a Ba<sub>0.5</sub>Sr<sub>0.5</sub>HfO<sub>3</sub>/Sr<sub>0.5</sub>Ca<sub>0.5</sub>HfO<sub>3</sub> heterostructure, coherently strained to (001)-oriented BaSnO<sub>3</sub> was studied in an ML model of a dielectric-dependent hybrid+SOC (remark: this method failed a lab check), where its conduction-band edge of the second layer above that of the first layer equals 0.43 eV.
Within ML-r²SCAN, WSi<sub>2</sub> on In<sub>2</sub>AsP(001) is found to have an interface energy of 1.86 J m-2.
monolayer MoS2 on Tl(0001) was studied in ML-r2SCAN+rVV10 with HSE06 band edges (remark: this method failed a lab check), where its electron barrier height equals 0.22 eV.
Within ML-r2SCANh, Sr<sub>2</sub>Ga<sub>2</sub>Te<sub>5</sub> (Pbca) is found to have a low-frequency dielectric constant of 13.1.
Si0.0625Ge0.9375/MgSe on Si(001) was studied in ML-HSE06+SOC (remark: this method failed a lab check), where its conduction-band edge of the second layer above that of the first layer equals 0.12 eV.
Nb<sub>10</sub>InBi<sub>4</sub>B<sub>5</sub> (I4/mmm) was studied in ML-r²SCAN, where its direction-averaged coefficient of linear thermal expansion (CLTE) at room temperature equals 8.5 ×10⁻⁶ K⁻¹.
Within ML-r2SCAN and r2SCAN+rVV10, BaMg<sub>5</sub>Sb<sub>4</sub> (P-3m1) is found to have an optical dielectric constant of 10.2.
Cu<sub>2</sub>GeO<sub>4</sub> (P2/c) was studied in ML-r²SCAN, where its estimated bandgap equals 1.14 eV.
Within ML-r²SCAN, KCd<sub>2</sub>AlTe<sub>4</sub> (P3<sub>1</sub>21) (temperature: 300) is found to have an average lattice thermal conductivity κ<sub>L</sub> at room temperature without isotope scattering (Boltzmann transport equation, r2SCAN) of 0.45 W/m-K.
Within ML-r2SCAN+rVV10, C<sub>5</sub>F<sub>5</sub>Br<sub>2</sub>Si<sub>3</sub> (Pbcn) is found to have an effective mass of holes of 3.3 m₀.
Co3B (I-4) was studied in ML-r²SCAN, where its ΔE<sub>f</sub> equals -0.10 eV atom⁻¹.
Within ML-HSE, Np-site Mg in La<sub>2</sub>NpN<sub>4</sub> (Pbam) (remark: further charges may be stable) is found to have an acceptor ionization energy (0/-1) of 0.56 eV.
Sr solute in hcp Co at 550 K was studied in ML-r²SCAN, where its ΔG<sub>seg</sub> at grain boundaries equals -1.87 eV.
F on Sb's site in Ba5Sb4 (Cmce) was studied in ML-r2SCAN+rVV10 with HSE06 band edges (remark: further charges may be stable), where its (+1/0) defect level above the top of the valence band equals 0.36 eV.
Within ML-HSE06+SOC, InAs0.0625P0.9375/AlAs0.5625Sb0.4375 on GaSb(110) (remark: this method failed a lab check) is found to have a conduction-band edge of the second layer above that of the first layer of 0.87 eV.
In on Ba's site in BaIn2Te4 (Fddd) was studied in ML-r2SCAN+rVV10 with HSE06 band edges (remark: further charges may be stable), where its (+1/0) defect level above the top of the valence band equals 0.59 eV.
Within ML-r2SCAN+U, the (11-20) surface of CoBe4AlO6 (R-3m) is found to have a γ<sub>surf</sub> of 1.74 J m-2.
Within ML-r²SCAN, Ca<sub>2</sub>ScZn<sub>3</sub> (Cmmm) is found to have a ΔE<sub>f</sub> of -0.26 eV atom⁻¹.
1L WSSe (S side down) supported on IrTe<sub>2</sub> was studied in ML-r2SCAN+rVV10, where its work of separation without relaxation equals 0.31 J m-2.
a (001)-oriented Pt<sub>2</sub>Te surface (P4/nmm) was studied in ML-r2SCAN+rVV10, where its vacuum work function equals 4.22 eV.
Within ML-r2SCANh, Sc<sub>5</sub>Cr<sub>3</sub>Te<sub>3</sub>Mo<sub>3</sub>O<sub>30</sub> (P321) is found to have a low-frequency dielectric constant of 13.0.
Within ML-r²SCAN, a (010)-oriented TeSO<sub>4</sub> surface (Ima2) (from the bulk band edges) is found to have an E<sub>vac</sub> − E<sub>VBM</sub> of 7.89 eV.
The Ir–Sc exchange defect in ScIr (Pm-3m) (charge: 0) was studied in ML-r²SCAN, where its ΔE for site exchange of a nearby atom pair equals 4.96 eV.
Within ML-HSE06+SOC, a ZnSeTe (12.5% Te)/In<sub>0.3125</sub>Al<sub>0.6875</sub>As<sub>0.875</sub>P<sub>0.125</sub> heterostructure, coherently strained to (001)-oriented In<sub>0.125</sub>Ga<sub>0.875</sub>As (remark: this method failed a lab check) is found to have a conduction-band edge of the second layer above that of the first layer of 0.25 eV.
Within ML-r²SCAN, LuBPb6O9 (P21/c) is found to have an average electron effective mass of 0.61 m₀.
a (110)-oriented Si<sub>2</sub>ZrO<sub>6</sub> surface (Pnnm) was studied in ML-r²SCAN, where its E<sub>vac</sub> − E<sub>VBM</sub> equals 7.79 eV.
nickelous bromide (P6<sub>3</sub>mc) was studied in ML-r2SCAN and r2SCAN+rVV10, where its low-frequency dielectric constant equals 6.33.
Within ML-r2SCAN+rVV10, CrNbTe4 (P2/m) is found to have a bare plasma frequency ω<sub>pl</sub> of 2.28 eV.
Within ML-r²SCAN, a (131)-oriented Cu<sub>4</sub>GeO<sub>4</sub> surface (C2/m) is found to have a γ<sub>surf</sub> of 0.59 J m-2.
Dilute-limit Sc incorporation in elemental rhodium (Fm-3m) was studied in ML-r²SCAN, where its dissolution energy from the elemental solute equals -2.36 eV.
K<sub>2</sub>VSeS<sub>2</sub> (P-1) was studied in ML-r2SCAN+rVV10, where its average electron effective mass equals 3.3 m₀.
Within ML-r²SCAN, Mn<sub>4</sub>Cr<sub>2</sub>Al<sub>3</sub>C<sub>3</sub> (C2/c) is found to have a ΔE<sub>f</sub> of -0.16 eV atom⁻¹.